Calculated results with some random noise added

* monoclinic HfO2, nearest-neighbor pair of tin replacing a hafnium atom and substitutional fluorine on the oxygen sublattice: approximate HSE06 binding energy (positive if they attract) (F_O(+1) + Sn_Hf(-2) → F_O–Sn_Hf(-1)) 0.86 eV